In place of calculations or measurements, all entries below give a machine-learned model's estimate of what the named method would yield. Some random noise has been added.

The ML-HSE06 prediction for the interstitial trapping energy of the complex formed when interstitial Cr joins a vacancy whose nearest neighbours include two Be in germanium (remark: all defects neutral) is 2.6 eV.
The work of adhesion (energy per area to part the interface into relaxed surfaces, leaving the impurity where the energy is lower) obtained with ML-r2SCAN for the Cu(001)/polar orthorhombic hafnia-type HfO2(110) boundary decorated with Cl at 2.7 atoms per nm² (remark: not checked against measurements) is 0.1 J/m2.
Our ML-r2SCAN estimate of the interface segregation energy (referenced to the dopant inside the semiconductor, negative if the best interface site attracts it) for interstitial Fe at the interface of Zr5Ge3 (Mn5Si3 type) on Si(001) (remark: an idealized interface) is about -2.34 eV.
The ML-HSE06 result for the interstitial trapping energy of the H_i defect attached to a complex of one vacancy and four N on adjoining lattice sites in silicon (remark: all defects neutral) is 1.6 eV.
Q: What is the ML-HSE06 neutral-state binding energy for β-Si3N4 containing a single Mn interstitial and interstitial Nb as nearest neighbours? A: 2.2 eV.
With the ML-HSE06 functional, the binding energy (neutral pair relative to its separate neutral parts, positive if bound) for the centre in tetragonal SrTiO3 resulting from the capture of the H interstitial by a vacancy left by a missing Ti atom works out to 4.8 eV.
Density functional theory with ML-r2SCAN puts the segregation energy (negative when the best interface site is more stable than a site inside the semiconductor) for a single Ti interstitial at the interface of Bi (arsenic type) on Ge(001) (remark: an idealized interface) at -0.6 eV.
In this work, the defect-pair binding energy (all species neutral, positive for attraction) for the nearest-neighbour configuration of a single Ge atom replacing Si and the Zr vacancy in ZrSiO4 (I41/amd) at the ML-HSE06 level is 0.1 eV.
ML-HSE06 puts the pair binding energy for an interstitial Hf atom and the Cr_i defect on neighbouring sites in orthorhombic Si2N2O (remark: all defects neutral) at 2.69 eV.
For W(110) on Sr-ended SrVO3(001) (cubic perovskite structure) with an amount of Cl equivalent to 0.17 ML where the two meet (remark: this method has passed no lab check, and failed one on pairs that react), the relaxed separation work at the ML-r2SCAN+rVV10 level of theory is 0.9 J/m².
ML-r2SCAN puts the relaxed separation energy per unit area for Os(0001) deposited over F at 0.25 monolayer coverage on CrB-type VB(111) (remark: not checked against measurements) at about 2.2 J/m2.
